# Values estimated by a neural network for possibly hypothetical materials

Compound	Space group	System	Method	Remark	Result
ErFe3Ge2	P6/mmm, No. 191	-	ML-DFT-r2SCAN	without LO-TO splitting	top zone-centre optical mode 302 cm-1
Y$_{6}$Al$_{23}$P	Fm$\bar{3}$m, no. 225	Y–Al antisite pair, charge: 0	ML-DFT-r2SCAN	-	defect formation energy E$_{form}$ of a closely spaced antisite pair 2.42 eV